Estimates from a network trained on simulations (not first-principles results)

With ML-DD-RSH-CAM, we obtain for the H(i) defect in KVP2PbS8 (space group P212121) (remark: further charges may be stable) a (+1/0) donor level above the valence band of 1.19 eV.
Calculations on RbBr(110) (Fm-3m) covered by BeS(110) (F-43m) with ML-r2SCAN+rVV10 (remark: this method failed a lab check) yield an ideal work of separation of 0.29 J/m².
Calculations on the Ta2O5(100)–Na(110) interface with ML-r2SCAN+rVV10 (remark: this method failed a lab check) yield an ideal work of separation of 0.94 J/m².
Calculations on C14H14N2S3 (space group P-1) with ML-r2SCAN+rVV10 yield an electron effective mass of 4.8 m0.